Estimates for ideal, clean interfaces

Task: estimate the estimated r²SCAN+rVV10 result for R-3m KYS2(10-14) with a Fm-3m TiN(100) overlayer (remark: this method failed a lab check: work of separation).
Answer: work of separation 0.6 J/m²

Q: What does estimated r²SCAN+rVV10 give for P63/mmc Ho(10-11) on P6/mmm LaZn5(10-10)?
A: The work of separation is 2.8 J/m².

Q: What does estimated r²SCAN+rVV10 give for R3m Sb2TeSe2(0001) with an I4/mcm TiSb2(112) overlayer (remark: this method failed a lab check: work of separation)?
A: The work of separation is 0.5 J/m².

Task: estimate the estimated r²SCAN+rVV10 result for P-3m1 Co2AlSi2(0001) with a P213 RhSi(111) overlayer.
Answer: work of separation 4.2 J/m²